Output of a DFT surrogate for real and hypothetical materials (not first-principles results):

crystal; space group; case; method; remark; result
monoclinic ordered Ge0.4375Si0.5625; Pm; Zn_Ge, under the most favorable growth conditions for the defect; ML-r2SCAN with HSE06 band edges; further charges may be stable; formation energy for EF in the middle of the band gap 1.15 eV
monoclinic CuSr(SeO3)2; C2/m; temp. 300 K; ML-DFT (r2SCAN); -; κ_lat without phonon-isotope scattering 3.4 W m⁻¹ K⁻¹
amorphous Si0.94Zr0.06O1.71N0.19; -; -; ML-r2SCAN+rVV10; a learned potential made the glass; tensile modulus 82 GPa
monolayer ZrSe2 on Ag(110); -; -; ML-r2SCAN+rVV10; -; rigid work of separation 0.89 J/m2
rhombohedral Zr2BeBS; R-3m; -; ML-DFT (r2SCAN); -; room-temperature resistivity 15.7 micro-ohm cm
tetragonal ZnGeSbAs; I-4; -; ML-hybrid DFT (HSE06); -; predicted electronic band gap 0.70 eV
amorphous germanium-arsenic-selenium (32 at.% Ge, 47 at.% As and 21 at.% Se); -; -; ML-r2SCAN+rVV10; a learned potential made the glass; mass density (ρ) 4.84 g cm⁻³
rhombohedral Na3BO3 (trisodium orthoborate); R-3c; -; ML-DFT (r2SCAN); -; high-frequency dielectric constant ε∞ 2.37
Ba2Sr3CaGe2Te8; I-4m2; -; ML-r2SCAN+rVV10; -; ΔHf -1.53 eV per atom
In (101)/single-layer MoSSe (S side down) junction; -; -; ML-r2SCAN+rVV10 with HSE06 band edges; this method failed a lab check; Schottky barrier Φn 0.18 eV
Fe5Mn; P-3m1; (01-11) surface; ML-r2SCAN+rVV10; -; work function φ 3.94 eV
trigonal Hg4PoTe3(0001) slab; P3121; -; ML-r2SCAN+rVV10; -; ionization potential (IP) 5.07 eV
monoclinic CuRhP2O7; P21; -; ML-r2SCAN+rVV10; -; shear modulus G 49 GPa
TiIr/GaSb (001) contact; -; -; ML-DFT (r2SCAN); -; specific interface energy γi 0.80 J/m2
PtPb4/ZnS (110) contact; -; -; ML-r2SCAN with HSE06 band edges; this method failed a lab check; Schottky barrier Φn 1.52 eV
CsAu2In5; Immm; -; ML-DFT (r2SCAN); -; bulk modulus 39.1 GPa